(210)-oriented cubic PtSbSe surface in P2<sub>1</sub>3 | ML-DFT-LDA | electron work function 5.00 eV
K4Rb8Ga4H3F21 in Fm-3m | ML-HSE06 hybrid DFT | estimated bandgap 6.59 eV
(101)-oriented monoclinic La<sub>2</sub>CoCu<sub>4</sub>Ge<sub>7</sub> surface in Pm | ML-r2SCAN meta-GGA | electron work function 3.99 eV
(001)-oriented tetragonal RhGa<sub>2</sub> surface in I4/mmm | ML-RPBE | E<sub>ads</sub>(N) from RPBE 0.46 eV
SnO<sub>2</sub>(100) covered by Be(10-11) | ML-r2SCAN+rVV10 (remark: this method failed a lab check) | work per unit area to separate the interface into two free surfaces 3.27 J m-2
bilayer GeBi2Se4 | ML-r2SCAN+rVV10 (remark: this method failed a lab check) | energy per unit area required to separate the layers 0.302 J m-2
ErMoO4Cl in C2/m | ML-HSE06 hybrid DFT (remark: 4f levels left out) | estimated bandgap 3.76 eV
RbFeI4 in P-42c | ML-r2SCAN+rVV10 | effective mass (holes) 2.13 m_e
tetragonal AgCd<sub>2</sub>AlSe<sub>4</sub> in I-42m | ML-r2SCAN meta-GGA | ε<sub>∞</sub> (r2SCAN) 6.31
monoclinic LiMg<sub>2</sub>Si<sub>4</sub>As<sub>7</sub> in P2<sub>1</sub> | ML-HSE06 with spin-orbit coupling where it matters, over all directions | conduction-band effective mass 0.44 m_e
triclinic CsRbIn<sub>2</sub>Br<sub>8</sub> in P1 | ML-r2SCAN+rVV10 | effective mass (holes) 6.1 m_e
rhombohedral bismuth in R-3m, Cu in dilute solid solution | ML-r2SCAN+rVV10 | solution enthalpy referenced to the pure solute element 1.65 eV